# Estimates from a network trained on simulations for materials that may not exist (not simulated directly)

compound  space group  functional  result
Sr6Sb2AsSe  P21/c  ML-r2SCAN+rVV10  formation energy per atom including spin-orbit coupling -1.39 eV/atom
Pd2IrAl3  P4/mmm  ML-r2SCAN meta-GGA  450 nm reflectance 34.0 %
Ca2Ti2CBi2  P63/m  ML-r2SCAN meta-GGA  ε_2 at 0.75 eV excluding the intraband (Drude) term 17.0
L21 Co2ZrAl  -  ML-r2SCAN meta-GGA  F_vib(600 K) -106 meV/atom
Y8Sb3PTe4  R-3m  ML-r2SCAN+rVV10  electronic density of states N(E_F) with SO coupling 0.405 per eV per atom
La-Cu-In compound La2Cu2In  P4/mbm  ML-r2SCAN meta-GGA  ε_2 at 5 eV excluding the intraband (Drude) term 6.44
LiMg2In3  P4/mmm  ML-DFT (PBEsol)  Fermi-level density of states 0.352 per eV per atom
In2HgGeN2Cl2  I-42m  ML-HSE06+D3  mass density 6.26 g/cm³
rubidium praseodymium sulfide (RbPrS2)  P63/mmc  ML-r2SCAN+rVV10  m_h* (∥ c) 4.4 m0
BaTa2O6  P42/mnm  ML-r2SCAN+U  zero-point energy 62.2 meV/atom
Tc-Fe-Co compound Tc2FeCo  F-43m  ML-r2SCAN meta-GGA  modulus of the electron spin polarization P(E_F) 33.7 %
tungsten cobalt phosphide (W3CoP3)  Cmcm  ML-r2SCAN meta-GGA  predicted electronic band gap E_g with SOC included 0.00 eV